These calculated values have been blurred a little, so none is exact.

The predicted change in electron Schottky barrier height for Ga for Si in plane 3 (site 1, with 1 Ge and 3 Si as neighbours) at a contact of amorphous Ti0.50(Si,Ge)0.50 on Si0.5Ge0.5, sample 13, using approximate HSE06 + spin-orbit coupling, is about 0.35 eV.
The approximate DFT-HSE06 number for the metastable (+/0) CTL above the VBM of a C dopant on a P site paired with a Be dopant on an In site in zinc-blende InP is 0.51 eV.
Question: For Cu as an interstitial at the interface of Si0.5Ge0.5 on Si(110) (0.6×10¹⁴ per cm²) (remark: the alloy is an ordered stand-in), what is the E(impurity at interface) − E(impurity in bulk Si) in approximate DFT-r2SCAN? Answer: about 0.03 eV.
Checked the approximate DFT-r2SCAN partition energy in In0.5Al0.5As relative to InP for Sb incorporated on As or P sites at the In0.5Al0.5As/InP(001) heterojunction interface (sheet concentration of 1.43×10¹⁴ atoms/cm²) and got 0.1 eV.
Turning to Mg on Al's site next to N on O's site in rhombohedral LaAlO3 (R-3c), the approximate DFT-r2SCAN E(d = 4.34 Å) − E(nearest pair) for q = -2 (lowest found) amounts to -0.5 eV.
For B_Si at the a-Ni0.50Si0.50/Si contact (sample 3, plane 1, site 2, neighbours: 1 Ni, 3 Si), approximate HSE06 + spin-orbit coupling gives the segregation energy with respect to a bulk site as 0.18 eV.
Next is a La dopant on a Ca site paired with a La dopant on a Ca site in fluorite CaF2, where approximate DFT-r2SCAN puts the binding energy of the complex (energy released on pairing) for (La_Ca–La_Ca)[0] from La_Ca[0] + La_Ca[0] at 1.0 eV.
